Machine-learning estimates, not calculations

## alpha-Al2O3, Ge on the Al sublattice adjacent to Fe substituting for Al
ML-predicted HSE06 results
neutral complex dissociation energy: 2.32 eV